At the ML-r2SCAN level, SrHf(BO3)2 [R-3, no. 148] shows a polaron-renormalized hole effective mass of 8 m_0.

According to ML-r2SCAN, ZnHfNb2O8 [P2] has a polaron-renormalized hole effective mass of 8 m_0.

At the ML-r2SCAN level, SrPdTeO6 [P-31c, no. 163] shows a polaron-renormalized hole effective mass of 13 m_0.

At the ML-r2SCAN+rVV10 and r2SCAN level, CaMgCdSe2S [Cmc2_1, no. 36] shows a polaron-renormalized hole effective mass of 1.6 m_0.